Estimates from a network trained on simulations for known or invented materials:

We ran ML-HSE06 + spin-orbit coupling on an Al$_{x}$Ga$_{1-x}$P (x = 0.1875)/Al$_{x}$Ga$_{1-x}$P (x = 0.5) heterostructure, pseudomorphic on Al$_{0.5}$Ga$_{0.5}$P(001) (remark: this method failed a lab check) and found that its electron barrier from the first layer into the second is -0.19 eV.

When In0.125Ga0.875Sb/InAs on InAs(001) is calculated with ML-HSE06 + spin-orbit coupling (remark: this method failed a lab check), the electron barrier from the first layer into the second is -0.83 eV.

We ran ML-HSE06 + spin-orbit coupling on Mg0.25Zn0.75O/In0.1875Ga0.8125N on ZnO(10−10) (remark: this method failed a lab check) and found that its electron barrier from the first layer into the second is -0.48 eV.

When an InAs/Zn$_{0.6875}$Cd$_{0.3125}$Se$_{0.5625}$Te$_{0.4375}$ heterostructure, pseudomorphic on InAs(110) is calculated with ML-HSE06 + spin-orbit coupling (remark: this method failed a lab check), the electron barrier from the first layer into the second is 0.73 eV.